Machine-learning estimates, not calculations

Na3As(10-10) on Al5C3N(0001)
functional: ML-predicted r2SCAN+rVV10
work of separation: 0.4 J/m²

ZrGe(001) on BaCu2S2(100)
functional: ML-predicted r2SCAN+rVV10
remark: this method failed a lab check: work of separation
work of separation: 2 J/m²

MgAu(110) on Ca(111)
functional: ML-predicted r2SCAN+rVV10
work of separation: 1.6 J/m²

YGa2(11-20) on Sr2Nb5O9(001)
functional: ML-predicted r2SCAN+rVV10
work of separation: 1.5 J/m²

Y5Ge3(10-10) on cubic TaN(100)
functional: ML-predicted r2SCAN+rVV10
work of separation: 2.1 J/m²

SrTa4O11(10-12) on CsICl2(01-12)
functional: ML-predicted r2SCAN+rVV10
work of separation: 0.5 J/m²

I4/mmm WSi2(101) on P-31m BaSb2O6(11-20)
functional: ML-predicted r2SCAN+rVV10
remark: this method failed a lab check: work of separation
work of separation: 2.4 J/m²

P-3m1 Ba5Ta4O15(0001) on R-3 CaSnF6(11-20)
functional: ML-predicted r2SCAN+rVV10
work of separation: 0.5 J/m²

Pmmn CuTe(001) on P63/mmc Zr2InN(0001)
functional: ML-predicted r2SCAN+rVV10
work of separation: 2.3 J/m²

MgB2(0001) on YH2(111)
functional: ML-predicted r2SCAN+rVV10
work of separation: 3.2 J/m²

LaZn(110) on YPt2(100)
functional: ML-predicted r2SCAN+rVV10
work of separation: 2.9 J/m²

CuPd(110) bonded to α-silicon nitride-structured Si3N4(10−10)
functional: ML-predicted r2SCAN+rVV10
remark: this method failed its lab check
work of separation: 2.3 J/m²

Fd-3m ZrMo2(100) on P-421c Pd4S(001)
functional: ML-predicted r2SCAN+rVV10
work of separation: 5.2 J/m²

TbHg(111) on Ta2AlC(0001)
functional: ML-predicted r2SCAN+rVV10
work of separation: 3.3 J/m²

Li(110) on ScVO4(110)
functional: ML-predicted r2SCAN+rVV10
remark: this method failed a lab check: work of separation
work of separation: 1.7 J/m²

MnPt(110) on TiSi(001)
functional: ML-predicted r2SCAN+rVV10
work of separation: 3.3 J/m²